Estimates, from a fitted model

Columns: ML-estimated elastic constant c11 [gigapascals]; ML-estimated bulk modulus [GPa]; ML-estimated volume per atom V₀ [Å³]
CoPO$_{3}$, 200 89 11.2
Br$_{5}$Sb$_{3}$Sn$_{3}$Tl$_{2}$, 36 21.7 32
F$_{2}$, 6.3 4.01 15.2
Mn23Al23Cr54, 200 135 12.9
MgMn, 90 58 17.4
Ge$_{0.98}$Sn$_{0.02}$O$_{2}$, 170 109 11.3
Ce$_{4}$Ni$_{6}$Sn$_{7}$, 140 86 21
V$_{6}$O$_{5}$, 330 185 9.8